The numbers that follow are not calculations or measurements: all are machine-learned estimates of what the specified method would give. Some random noise has been added.

With exchange and correlation described by ML-predicted r2SCAN, the best-site segregation energy (interface minus semiconductor interior) for substitutional C at the interface of K on SiGe(110) (remark: an idealized interface) is about -1.2 eV.
ML-predicted r2SCAN+rVV10 puts the relaxed work of separation (impurity left on the energetically preferred surface) for Ag(001)/rhombohedral MoB2-type MoB2(10-14) with an amount of Al equivalent to 3/4 ML between film and substrate (remark: this method has passed no lab check, and failed one on pairs that react) at 2.5 J/m2.
We consider germanium containing the H_i defect attached to the vacancy-dopant cluster N4V (remark: all defects neutral), for which the ML-predicted HSE06 incremental interstitial binding energy is 2.63 eV.
At the ML-predicted r2SCAN level, the interfacial work of separation (both surfaces relaxed, impurity retained by the one that binds it more strongly) for Al3Sc(111) on Al-ended V2AlC(0001) (211 MAX structure) with 1/2 ML of Si between them (remark: not checked against measurements) is about 1.51 J/m².
The neutral binding energy (referenced to the two isolated neutral defects, positive if pairing is favoured) for the nearest-neighbour configuration of a single Cr atom replacing Si and one Ta atom in place of a host Si atom in SiGe, ordered as zinc blende (the real alloy is random), according to ML-predicted HSE06, is 1.4 eV.
Based on ML-predicted r2SCAN, the bulk-to-interface segregation energy for the O_i defect at the plane of contact between PtGe2 and Si(110) (remark: an idealized interface) is estimated at about -0.6 eV.
When the defect in silicon made by adding the Au interstitial to a dopant-vacancy complex of composition Al3V (remark: all defects neutral) is treated with ML-predicted HSE06, the stepwise interstitial binding energy is 4.3 eV.
Estimated film-substrate work of separation (including relaxation, with the impurity remaining on the surface where it is more stable) for Bi(0001) on B-ended HfB2(0001) (aluminium diboride structure) with B at 1.14 monolayer coverage where the two meet (remark: this method has passed no lab check, and failed one on pairs that react) (ML-predicted r2SCAN+rVV10): 0.5 J/m2.
The ML-predicted HSE06 value of the complex binding energy (sum of the two neutral formation energies minus that of the neutral pair) for the nearest-neighbour configuration of the Au-on-Si substitution and B substituting for Ge in SiGe (F-43m) is 0.2 eV.
[ML-predicted HSE06] The total association energy (energy released when the vacancy and all dopants come together, all species neutral) for the vacancy-dopant cluster Se2Sb2V in silicon is 8.4 eV.
Within ML-predicted r2SCAN, the segregation energy (negative when the best interface site is more stable than a site inside the semiconductor) for interstitial Nb in the interfacial region of Tm/SiGe(110) (remark: an idealized interface) comes to about -2.3 eV.
The binding energy (neutral pair relative to its separate neutral parts, positive if bound) obtained with ML-predicted HSE06 for the 1NN complex of an extra C atom on the monolayer with Sb substituting for Mo in monolayer MoS2 is about 1.4 eV.
According to ML-predicted HSE06, the total association energy (energy released when the vacancy and all dopants come together, all species neutral) for a monovacancy with one Zn and three N substituted in its first shell in Si (Fd-3m) equals 8.6 eV.
